# Surrogate-model predictions (not simulated directly)

ML-HSE06 with spin–orbit coupling gives the GaAs0.5625Sb0.4375–In0.3125Ga0.6875As0.6875P0.3125 heterointerface on a (001) In0.75Al0.25As substrate (remark: this method failed a lab check) a hole barrier from the first layer into the second of 0.29 eV.
an ML model of the study of adsorption in HSE06 (starting from r²SCAN+rVV10's structures) predicts that the (0001) surface of rhombohedral Sr2RuAl in R3m has an adsorption energy of H by HSE06 of -0.64 eV.
ML-r2SCAN meta-GGA predicts that the (0001) surface of rhombohedral PbFe6O12 in R-3 has a work function of 6.39 eV.
ML-r²SCAN0 gives tetragonal Ba11Li4AgO16 in I4/mmm a formation energy of -2.32 eV/atom.
ML-r2SCAN meta-GGA predicts that Sr4Cu8Ni4O17 in Pmm2 has a formation energy of -1.40 eV/atom.
ML-r²SCAN+rVV10 predicts that amorphous Si65K19Na16 oxide (remark: a learned potential made the glass) has a formation energy of -2.81 eV/atom.
ML-r²SCAN+rVV10 predicts that P6_3/mmc Ru(10-10)/Pnma CaTiO3(010) (remark: this method failed a lab check) has a work of separation of 2.16 J/m².
ML-r²SCAN+rVV10 with HSE06 band edges gives F on Se's site in CaSe in Fm-3m (remark: further charges may be stable) a transition level above valence band (+1/0) of 2.86 eV.
ML-r2SCAN meta-GGA gives the (0 0 1) surface of orthorhombic BaSrAuFe2Si in Fmmm a work function of 1.95 eV.
ML-r2SCAN meta-GGA predicts that the (1 0 -1) surface of monoclinic Zn2Fe3Te5 in P2_1 has a surface energy of 0.28 J/m2.
ML-HSE06 hybrid DFT gives triclinic Bi6O5F8 in P1 a predicted band gap of 4.69 eV.
ML-r²SCAN on a learned potential's paths predicts that boron vacancy (V_B) diffusion in orthorhombic Hf9Cr5Sn6B11 in Immm (path: the easiest) has a migration barrier of 2.41 eV.